Estimated by a model fitted to DFT

Crystal; Symmetry; System; Method; Migration barrier [eV]
carbon (C); Fd-3m; I_i migration, diamond-cubic, q = -1; ML-predicted r2SCAN meta-GGA; 4.81
HfO2; P21/c; In migration by the vacancy mechanism, monoclinic, on Hf's site, paired with a vacancy of Hf, charge -5; estimated HSE06 hybrid DFT; 2.49